Predictions of a model fitted to DFT for materials that may not exist (not first-principles results):

At the ML-r2SCAN+rVV10 with HSE06 band edges level, the NbSe2 (0001) (P63/mmc)/InN (10-10) (P63mc) interface, fit 2 (remark: this method failed a lab check) shows an electron injection barrier of -0.26 eV.
At the ML-DFT-r2SCAN level, Ba3TmRhO6 (space group R-3c) (remark: without LO-TO splitting) shows a maximum zone-center phonon frequency (no LO-TO splitting) of 552 cm-1.
According to ML-DFT-r2SCAN, the a-SiO2/a-HfO2 interface with Mg–Pm oxide interlayer (cation ratio 75:25) (remark: a learned potential made the glass; this method failed a lab check; the HfO2 is largely crystalline) has a threshold voltage shift of -0.413 V.
According to ML-DFT-HSE06, Al on Y's site in YAgSe2 (space group P212121) (remark: further charges may be stable) has a charge-state transition level (0/−1) referenced to the VBM of 1.91 eV.
At the ML-DFT-r2SCAN level, a (110) slab of NiGaAl (space group F-43m) shows an electron work function of 4.59 eV.
At the ML-r2SCAN+rVV10 level, amorphous Pb68Lu16La11Sr5 oxide (remark: a learned potential made the glass) shows an E_form of -2.00 eV/atom.
At the ML-r2SCAN+rVV10 level, AgMg(110) on NaTaO3(120) (orthorhombic perovskite structure) (remark: this method failed a lab check) shows an interface separation energy of 0.82 J m-2.
At the ML-RPBE level, a (001) slab of La4YAg7 (space group Cm) shows an E_ads(S) from RPBE of -2.77 eV.
According to ML-DFT-r2SCAN, VPd6Au (space group Fm-3m) has a ΔEf of -0.16 eV/atom.
At the ML-DFT-r2SCAN level, a (110) slab of LuZr4N4 (space group I4/m) shows an electron work function of 2.61 eV.
According to ML-r2SCAN+U, a (001) slab of Y2MoO6 (space group P212121) (from the bulk band edges) has an ionization potential of 7.70 eV.
According to ML-r2SCAN+rVV10 with HSE06 band edges, InAs (110) (F-43m) on TbVO4 (100) (I41/amd) (remark: 4f levels left out) has a valence-band edge of InAs above that of TbVO4 of 3.66 eV.
According to ML-r2SCAN+rVV10, Cs2BaO2 (space group R-3m) has a conduction-band effective mass of 0.50 m0.
At the ML-DFT-r2SCAN level, a (100) slab of InTa2N2 (space group P21/c) shows an electron work function of 3.93 eV.
At the ML-DFT-r2SCAN level, Ca6Y2ScGa3 (space group Fm-3m) shows a room-temperature resistivity of 109 micro-ohm cm.
According to ML-DFT-HSE06, Ca3La2UP6 (space group C2/m) has a high-frequency relative permittivity of 10.5.
At the ML-DFT-r2SCAN level, glassy 59.5HfO2–37.9SiO2–2.6Al2O3 (mol%) (remark: a learned potential made the glass) shows an ε(0) of 11.2.
At the ML-DFT-PBEsol level, K2MgSi23Sn2 (space group P21) shows a B0 of 66 GPa.
According to ML-DFT-r2SCAN, crystalline HfAl in contact with HfSiO4, with 4.5 interfacial O atoms per nm² (remark: a learned potential made the glass) has an unrelaxed Wad of 2.09 J m-2.
According to ML-DFT-r2SCAN, MgZn2Sb2 (space group I4/mmm) has a plasma frequency ωp of 2.92 eV.
At the ML-r2SCAN+U level, Li3YV2ClO6 (space group Pmc21) (remark: without LO-TO splitting) shows a maximum zone-center phonon frequency (no LO-TO splitting) of 726 cm-1.
At the ML-DFT-r2SCAN level, CsSc8Sn12Mo6N23 (space group Pmmn) shows a rigidity modulus of 54 GPa.
At the ML-r2SCAN+rVV10 with HSE06 band edges level, FeAs2 (101) (Pnnm) on Bi2GeTe4 (0001) (R-3m) shows a valence-band edge of FeAs2 above that of Bi2GeTe4 of 0.10 eV.
At the ML-DFT-r2SCAN level, crystalline AlMo in contact with Al2O3 (remark: a learned potential made the glass; this method failed a lab check) shows an effective metal work function of 3.95 eV.
According to ML-r2SCAN with HSE06 band edges, a native silver interstitial (Ag_i) in AgAlS2 (space group R-3m) (growth conditions giving the lowest defect formation energy) (remark: further charges may be stable) has a formation energy for EF in the middle of the band gap of 1.37 eV.
According to ML-r2SCAN+rVV10, glassy 66.3PbO–18.3B2O3–15.4ZrO2 (mol%) (remark: a learned potential made the glass) has a Young modulus of 38.0 GPa.
At the ML-r2SCAN+rVV10 level, AgBiTe2 (space group R3m) shows a B0 of 46.6 GPa.
At the ML-r2SCAN with HSE06's shift level, glassy 68.1TeO2–8.1Sc2O3–13ZrO2–10.8SiO2 (mol%) (remark: a learned potential made the glass; this method failed a lab check) shows an estimated Eg (Tauc) of 3.78 eV.
According to ML-DFT-r2SCAN, glassy P56B16Al28 (remark: a learned potential made the glass; the modulus is about 15% above a fully relaxed glass's) has a Young modulus of 82 GPa.
According to ML-DFT-r2SCAN, the neutral oxygen vacancy (VO) in Ca2SnO4 (space group Cmce) (O-rich conditions) has a formation energy E_f of 4.78 eV.
According to ML-DFT-r2SCAN, Cs3Na4PaBF16 (space group P4/m) has a high-frequency relative permittivity of 2.20.
According to an ML model of a learned potential, glassy Si0.51Ta0.32Ti0.17O1.571N0.393 has a mass density of 4.31 g/cc.